Properties predicted by machine learning (not simulated directly):

La2S2(GeN2) (space group P-3m1) by ML-r2SCAN meta-GGA -> binding energy of the electron polaron 76 meV
ThNBr (space group P4/nmm) by ML-r2SCAN meta-GGA -> binding energy of the electron polaron 84 meV